Estimates, from a fitted model

For each compound: ML-estimated Debye temperature [K]; ML-estimated Hill shear modulus [GPa]; ML-estimated bulk modulus B [gigapascals]; ML-estimated average volume per atom [Å³]
SrSn3Au: 180 17 57 26.9
BaB4 (I4/mmm, no. 139): 670 120 120 12.55
Sc3Nb2AlPd: 310 43 107 19.54
Co0.9Ni0.1: 450 80 182 11.19
SnCo2Tb2: 260 40 84 20.4
Ca3(LiSb2)2: 240 23 38.6 26.5
BaNi4Ge3: 280 36 88 16.76
PtBr4: 130 8 16.3 28.3
YIn2 (Fd-3m): 230 32 64 25.2
Na0.6Co0.9Mn0.1O2: 380 34 87 11.19
BiC8BrO8: 210 7.5 14.4 16.35
LiSb: 220 15 28.8 22.5
Ni0.85V1.7Sb0.3Se4: 260 34 77 18.75
Sr6NaMnMg3Sb7: 220 23 36.9 30.9
NaSiPt3: 250 56 157 16.14
LuPtB: 260 52 170 15.25
YbTlAu (P-62m, no. 189): 160 26 69 23.6
ScNbNi (Im-3m): 290 38 132 16.94
Ho0.98Fe0.02VO4: 420 53 140 13.20
IrSnAs: 310 80 148 19.10
Si4Pd: 460 59 133 16.04
Ag2P2CuO7: 290 20 60 12.35
Ti1.47Ta3.53AlC4: 500 150 237 12.15
YbAg4Pt: 210 33 108 18.57